ML estimates for materials that may not exist (not calculations).

The (301) surface of SrLa2NiTe5 (Pmmm) was studied in ML-r²SCAN+rVV10, where its ionization potential equals 4.6 eV. RbUO₃F (001) (No. 11) was studied in ML-DFT-r2SCAN, where its ionization potential equals 6.3 eV. CuGaSi₂O₆ (11-1) (No. 15) was studied in ML-DFT-r2SCAN, where its ionization potential equals 5.8 eV. Within ML-r²SCAN+rVV10, In₁₆Ga₃As₁₆P₃ (001) (No. 76) is found to have an ionization potential of 5.1 eV. CaZnH₄ (100) (No. 141) was studied in ML-r²SCAN+rVV10, where its ionization potential equals 6.0 eV. Within ML-DFT-r2SCAN, Ra₂CaSiO₅ (101) (No. 140) is found to have an ionization potential of 4.0 eV. Within ML-DFT-r2SCAN, Mg₂GeTiN₄ (101) (No. 59) is found to have an ionization potential of 4.6 eV. Within ML-DFT-r2SCAN, the (1-20) surface of Al3In5S12 (P-1) is found to have an ionization potential of 6.4 eV. Within ML-DFT-PBEsol, LuGa₃O₆ (010) (No. 33) is found to have an ionization potential of 6.9 eV. Within ML-r²SCAN+rVV10, Cs₅Te₃ (001) (No. 140) is found to have an ionization potential of 2.6 eV. LiGe₂I₄Br (130) (No. 63) was studied in ML-DFT-r2SCAN, where its ionization potential equals 6.0 eV. Within ML-DFT-r2SCAN, MgTi₅O₁₁ (100) (No. 62) is found to have an ionization potential of 7.3 eV. ScGaAs₂ (101) (No. 113) was studied in ML-DFT-r2SCAN, where its ionization potential equals 4.9 eV. The (100) surface of Ge2WO7 (C2) was studied in ML-DFT-r2SCAN, where its ionization potential equals 8.5 eV. Within ML-DFT-r2SCAN, the (12-32) surface of LaCu7In6S14 (R-3) is found to have an ionization potential of 5.0 eV. La₃PrSe₄F₄ (10-10) (No. 194) was studied in ML-r²SCAN+rVV10 (remark: 4f levels left out), where its ionization potential equals 5.2 eV. Within ML-DFT-r2SCAN, Be₃AlSbTe₃ (010) (No. 26) is found to have an ionization potential of 5.1 eV. Cu₂HgO₄ (012) (No. 14) was studied in ML-r²SCAN+rVV10, where its ionization potential equals 6.4 eV. Within ML-DFT-r2SCAN, Li₂Er₂B₂SO₁₀ (100) (No. 14) (remark: 4f levels left out) is found to have an ionization potential of 6.6 eV. Within ML-r²SCAN+rVV10, the (11-2) surface of KRb3Sm4Se8 (P1) (remark: 4f levels left out) is found to have an ionization potential of 4.7 eV. Within ML-r²SCAN+rVV10, CaGa₂Se₄ (130) (No. 12) is found to have an ionization potential of 5.8 eV. Within ML-r²SCAN+rVV10, C₄H₁₀N₄O₂ (110) (No. 15) is found to have an ionization potential of 5.9 eV. Within ML-r²SCAN+rVV10, the (0001) surface of KSrLaBr6 (P-31c) is found to have an ionization potential of 7.3 eV. The (11-20) surface of Cs6Ba2CaI12 (R-3) was studied in ML-DFT-r2SCAN, where its ionization potential equals 5.6 eV. Ba₂ZrO₄ (001) (No. 139) was studied in ML-r²SCAN+rVV10, where its ionization potential equals 3.9 eV. Within ML-r²SCAN+rVV10, Hg₃V₂O₈ (0001) (No. 166) is found to have an ionization potential of 6.7 eV. Within ML-DFT-r2SCAN, Ca₁₀As₂S₇ (130) (No. 36) is found to have an ionization potential of 3.6 eV. Within ML-DFT-r2SCAN, Ba₂₄RhSb₅I₃₀ (40-3) (No. 12) is found to have an ionization potential of 3.4 eV. Within ML-r²SCAN+rVV10, C₁₀H₈Br₂N₂Pb (10-1) (No. 15) is found to have an ionization potential of 5.8 eV. Within ML-DFT-r2SCAN, the (001) surface of Ag4La2O5 (Pnna) is found to have an ionization potential of 5.0 eV. KZn₂AlTe₄ (100) (No. 20) was studied in ML-DFT-r2SCAN, where its ionization potential equals 5.5 eV. SnSiO₃ (010) (No. 13) was studied in ML-DFT-r2SCAN, where its ionization potential equals 5.8 eV.